According to ML-HSE, monoclinic Co2Te3N8 (#15) has an optical dielectric constant of 7.97.

At the ML model of the study of a defect (r2SCAN+rVV10, against HSE06's band edges) level, Ge substituting for S (Ge_S) in monoclinic Cd2HgS3 (#9) (remark: further charges may be stable) shows a defect formation energy E_f (E_F at midgap, most favorable chemical potentials) of 2.63 eV.

At the ML-r²SCAN level, orthorhombic AlGaPd2Sr2 (#72) shows an estimated VBM–CBM gap of 0.00 eV.

According to ML-r2SCAN+rVV10, monoclinic AlGa2LuO6 (#15) has a shear modulus of 80 GPa.

At the ML model of a dielectric-dependent hybrid + spin-orbit coupling level, β-Al1.25In0.25Ga0.5O3/β-Al0.75In0.5Ga0.75O3 on β-Ga2O3(001) (remark: this method failed a lab check) shows a CBO (β-Al0.75In0.5Ga0.75O3 relative to β-Al1.25In0.25Ga0.5O3) of -0.60 eV.

According to ML-r2SCAN+rVV10, beryllium sulfide (110) (F-43m) with a V3B4(112) (Immm) overlayer (remark: this method failed a lab check) has a work of separation of 1.17 J/m^2.

According to ML-r²SCAN, a crystalline MgScN2 gate on a-HfO2, with 7 O/nm² at the interface (remark: a learned potential made the glass; this method failed a lab check) has an effective work function of the metal on the dielectric of 4.42 eV.

According to an ML model of a learned potential, amorphous Ge oxynitride with 23% N has a mass per unit volume of 3.66 g cm⁻³.

At the ML-r2SCAN+U+rVV10 level, orthorhombic Al2CdS4 (#62) (remark: without LO-TO splitting) shows a highest Γ-point phonon frequency of 491 cm⁻¹.

According to ML-HSE, orthorhombic NbBa2O3P(110) surface (#63) (from the bulk band edges) has an E_vac − E_VBM of 3.27 eV.

According to an ML model of the study of a defect (r2SCAN+rVV10, against HSE06's band edges), an interstitial Cu atom (Cu_i) in orthorhombic Sc2TeS2 (#71) (remark: further charges may be stable) has a defect formation energy E_f (E_F at midgap, most favorable chemical potentials) of 0.04 eV.

According to ML-r2SCAN+rVV10, amorphous Ca43Si36Al21 oxide (remark: a learned potential made the glass) has a density (d) of 2.81 g cm⁻³.

At the ML-r2SCAN+rVV10 level, CaPtCd (Pnma) shows an E_f of -0.79 eV atom⁻¹.

According to ML-r2SCAN with HSE06 band edges, ZrIr3 on top of H-terminated diamond(001) (remark: this method failed a lab check) has an n-type barrier height of 4.40 eV.

At the ML-r²SCAN level, CaLaPd5Si2 (P4/mmm) shows a Drude plasma frequency of 3.88 eV.

According to ML-r2SCAN with HSE06's shift, a-Zr0.61Hf0.24Ta0.15Ox (remark: a learned potential made the glass; this method failed a lab check) has an estimated Tauc gap of 4.96 eV.

According to ML-r2SCAN+U, tetragonal WTa2Ba4O12 (#119) has an estimated VBM–CBM gap of 3.05 eV.

At the ML-r²SCAN level, orthorhombic Al4AuPtBa2 (#38) shows an E_f of -0.71 eV atom⁻¹.

According to ML-r²SCAN, orthorhombic TlMgO2 (#64) has a shear modulus of 35.6 GPa.

At the ML-r2SCAN+rVV10 level, Cu2CdSnTe4(001) (I-42m) with a NbGa3(112) (I4/mmm) overlayer (remark: this method failed a lab check) shows a work of separation of 1.20 J/m^2.

At the ML-HSE level, orthorhombic Ti2AgNdO6 (#26) shows an optical dielectric constant of 5.43.

According to ML-r2SCAN+rVV10, amorphous silicon potassium oxynitride (Si0.74K0.26O0.583N0.685) (remark: a learned potential made the glass) has a ΔE_f of -1.82 eV atom⁻¹.

According to ML-r2SCAN+rVV10, Br and F on each other's sites in Pt4Br5F11 (P1) (charge: 0) has an energy required to interchange two atoms on nearby lattice sites of 1.27 eV.

According to ML-r²SCAN, the (104) surface of Y2PtIn (P4/mmm) has a work function φ of 3.45 eV.